| Crystal | Space group | Case | Theory | Surface energy [J/m²] |
|---|---|---|---|---|
| rhombohedral Re2NiBa4O12 | #166 | (01-15)-oriented surface | ML-r2SCAN | 0.8 |
| YAg8Ga7O16 | P1 | (012) surface | ML-PBEsol | 0.9 |
| tetragonal Al4NiLi3 | #139 | (100)-oriented surface | ML-r2SCAN | 1.0 |
| Ta3Cr | Fm-3m | (331) surface | ML-r2SCAN+rVV10 | 3.0 |
| HfIn3 | Pmmn | (111) surface | ML-r2SCAN | 0.9 |
| trigonal Mn4SiB | #156 | (01-12)-oriented surface | ML-r2SCAN | 1.8 |
| tetragonal Sn3Sc13Zr3Eu | #139 | (114)-oriented surface | ML-r2SCAN | 1.2 |
| In4AlAs5 | I-4m2 | (100) surface | ML-r2SCAN+rVV10 | 0.8 |
| monoclinic ZrPo2I5 | #12 | (111)-oriented surface | ML-r2SCAN+rVV10 | 0.2 |
| monoclinic calcium silicon nitride | #14 | (30-2)-oriented surface | ML-r2SCAN+rVV10 | 1.6 |
| HfTiMoCo | P4mm | (113) surface | ML-r2SCAN | 2.4 |
| monoclinic Au2Tb2Si | #15 | (110)-oriented surface | ML-r2SCAN | 1.2 |
| Ho2Rh3Ge5 | Ibam | (001) surface | ML-r2SCAN | 1.2 |
| MgZn3S4 | P3m1 | (11-20) surface | ML-r2SCAN+rVV10 | 0.7 |
| rhombohedral Pt4Ge3As2Te3 | #146 | (01-15)-oriented surface | ML-r2SCAN+rVV10 | 1.3 |
| monoclinic AlY2ScCa4O10 | #14 | (010)-oriented surface | ML-PBEsol | 1.2 |